Estimates from a network trained on simulations (not simulated directly)

[ML-r2SCAN] cubic Co2Sn4N (space group Fd-3m, No. 227): compression modulus = 107 GPa
[ML-HSE06] trigonal Al2Zn3N4 (space group P-3m1, No. 164): static εr = 17.4
[ML-r2SCAN+rVV10] triclinic TiBiO5 (space group P1, No. 1): conduction-band effective mass = 1.93 mₑ
[ML-r2SCAN+rVV10 with HSE06 band edges] film of Si3Ge(110) [diamond structure (100)] on trigonal SiO2(01-11): barrier height for holes going from Si3Ge to SiO2 = 4.18 eV
[ML-r2SCAN+rVV10 with HSE06 band edges] monoclinic SeSi2As3 (space group C2/m, No. 12), V_Se defect, Δμ at the growth limit of lowest defect ΔHf (remark: further charges may be stable): formation energy for EF in the middle of the band gap = 1.49 eV
[ML-r2SCAN] glassy Al0.51Si0.49O1.226N0.346 (remark: a learned potential made the glass): estimated bandgap energy with band tails included = 3.62 eV
[ML-r2SCAN+rVV10] orthorhombic KB4CN3 (space group Pmmm, No. 47), (010) surface plane: E_vac − E_VBM = 1.30 eV
[ML-r2SCAN+rVV10] bilayer NbIrSe4 (remark: this method failed a lab check): ideal work of separation = 0.352 J/m^2
[ML-PBEsol] orthorhombic Co3Al4Mg9N8 (space group Immm, No. 71): compression modulus = 127 GPa
[ML-r2SCAN] CsCr4O8 (space group I-4m2): formation energy = -2.20 eV atom⁻¹
[ML-r2SCAN] 4H-SiC(0001) covered by V3Sb: interface energy per unit area = 1.88 J/m^2
[ML-r2SCAN] Mn3Te5 (space group I4/mmm): ħω_p = 3.53 eV
[ML-r2SCAN with HSE06 band edges] GaN(000-1) covered by YSn3 (remark: this method failed a lab check): electron injection barrier = 0.49 eV
[ML-r2SCAN] hexagonal Mo2ScYN6 (space group P-6, No. 174), (11-21) surface plane, from the bulk band edges: E_vac − E_VBM = 5.66 eV
[ML-r2SCAN] glassy (SiO2)0.687(Al2O3)0.227(TiO2)0.086 (remark: a learned potential made the glass): static k value = 5.57
[ML-r2SCAN with HSE06's shift] glassy Al2O3-Ta2O5-WO3-Sc2O3 (30.5 mol% WO3, 20.3 mol% Ta2O5 and 15.3 mol% Sc2O3, balance Al2O3) (remark: a learned potential made the glass; this method failed a lab check): estimated band gap energy by the Tauc method = 4.42 eV
[ML-r2SCAN] orthorhombic VMn3HoS10 (space group C222, No. 21), (001) surface plane: surface energy = 0.29 J/m^2
[ML-r2SCAN on a learned potential's paths] tetragonal Bi2O2S (bismuth oxysulphide) (space group I4/mmm, No. 139), migration of the O vacancy, ion charge: -2, path: the easiest: E_mig = 0.35 eV
[ML-r2SCAN+rVV10 with HSE06 band edges] film of Ba3P4(110) on InP(100): barrier height for holes going from Ba3P4 to InP = 0.29 eV
[ML-r2SCAN+rVV10] glassy Si0.74Y0.26O0.994N0.584 (remark: a learned potential made the glass): mass density (ρ) = 3.44 g/cm^3
[ML-r2SCAN] Hf5Zr3Ti2Te5C5 (space group P-6m2): compression modulus = 144 GPa
[ML-r2SCAN with HSE06 band edges] Ge(110) covered by PtIn2 (remark: this method failed a lab check): electron injection barrier = 0.67 eV
[ML-r2SCAN+rVV10] glassy In70Te30 (at.%) (remark: a learned potential made the glass): formation energy per atom (E_form) = -0.15 eV atom⁻¹
[ML-r2SCAN+U] P2O3(OH)3 (space group C222): conduction-band effective mass = 1.92 mₑ
[ML-r2SCAN] orthorhombic AuCuTl2O2 (space group F222, No. 22), (011) surface plane: E_vac − E_VBM = 4.38 eV
[ML-r2SCAN+U] trigonal CoAs2O6 (space group P-31m, No. 162): effective mass of a hole (m*h) = 8.5 mₑ
[ML-HSE06 + SOC] AlAs0.625Sb0.375/In0.3125Al0.6875P on InP(001) (remark: this method failed a lab check): barrier height for holes going from AlAs0.625Sb0.375 to In0.3125Al0.6875P = 0.49 eV
[ML-r2SCAN+rVV10 with HSE06 band edges] monolayer PdS2 on VTe2 (remark: this method failed a lab check): electron injection barrier = 0.89 eV
[ML-r2SCAN+rVV10 with HSE06 band edges] monolayer HfSe2 on Al(111) (remark: this method failed a lab check): electron injection barrier = 0.21 eV
[ML-r2SCAN+rVV10 with HSE06 band edges] triclinic Bi2Mg2Ra2C2SF8 (space group P-1, No. 2), Mo_Mg defect (remark: further charges may be stable): (0/-1) charge transition level above the VBM = 2.31 eV
[ML-r2SCAN+rVV10 with HSE06 band edges] B2O3(01−11) with an Os(0001) overlayer: electron injection barrier = 3.66 eV
[ML-r2SCAN] Ba3GaN3HF (space group P-1), (001) surface, from the bulk band edges: E_vac − E_VBM = 2.05 eV